Surrogate-model predictions for possibly hypothetical materials (not simulated directly).

ML-r2SCAN with hybrid band edges predicts that an amorphous Sn0.9Be0.1O1.9 gate dielectric on GaN (remark: a learned potential made the glass; this method failed a lab check) has an electron barrier of -1.09 eV.